{"compound": "Mo", "space_group": "Im-3m", "system": "dilute Sb solute", "method": "ML-r2SCAN", "enthalpy of dissolution of the solute from its elemental form [eV]": 0.7}
{"compound": "Ru", "space_group": "Fm-3m", "system": "dilute Al solute", "method": "ML-r2SCAN", "enthalpy of dissolution of the solute from its elemental form [eV]": -1.0}
{"compound": "Ag", "space_group": "Fm-3m", "system": "dilute Si solute", "method": "ML-r2SCAN", "enthalpy of dissolution of the solute from its elemental form [eV]": 0.9}
{"compound": "zirconium (Zr)", "space_group": "P63/mmc, No. 194", "system": "dilute Ir impurity", "method": "ML-r2SCAN", "enthalpy of dissolution of the solute from its elemental form [eV]": -0.6}
{"compound": "elemental antimony (Sb)", "space_group": "R-3m, No. 166", "system": "dilute Si impurity", "method": "ML-r2SCAN+rVV10", "enthalpy of dissolution of the solute from its elemental form [eV]": 0.7}
{"compound": "Rh", "space_group": "Fm-3m", "system": "dilute Ag solute", "method": "ML-r2SCAN", "enthalpy of dissolution of the solute from its elemental form [eV]": 1.1}
{"compound": "Al", "space_group": "Fm-3m", "system": "dilute Au solute", "method": "ML-r2SCAN", "enthalpy of dissolution of the solute from its elemental form [eV]": -0.5}
{"compound": "elemental tantalum (Ta)", "space_group": "P6/mmm, No. 191", "system": "dilute Ir impurity", "method": "ML-r2SCAN", "enthalpy of dissolution of the solute from its elemental form [eV]": -1.7}
{"compound": "Co", "space_group": "P63/mmc", "system": "dilute Sn solute", "method": "ML-r2SCAN", "enthalpy of dissolution of the solute from its elemental form [eV]": 0.7}
{"compound": "elemental bismuth (Bi)", "space_group": "R-3m, No. 166", "system": "dilute Ni impurity", "method": "ML-r2SCAN+rVV10", "enthalpy of dissolution of the solute from its elemental form [eV]": 1.8}
{"compound": "elemental manganese (Mn)", "space_group": "P4132, No. 213", "system": "dilute Al impurity", "method": "ML-r2SCAN", "enthalpy of dissolution of the solute from its elemental form [eV]": -0.7}
{"compound": "copper (Cu)", "space_group": "Fm-3m, No. 225", "system": "dilute Ca impurity", "method": "ML-r2SCAN", "enthalpy of dissolution of the solute from its elemental form [eV]": 1.5}
{"compound": "fcc indium metal", "system": "dilute Pd impurity", "method": "ML-r2SCAN", "enthalpy of dissolution of the solute from its elemental form [eV]": -0.6}
{"compound": "Ca", "space_group": "Im-3m", "system": "dilute Sr solute", "method": "ML-r2SCAN", "enthalpy of dissolution of the solute from its elemental form [eV]": 0.6}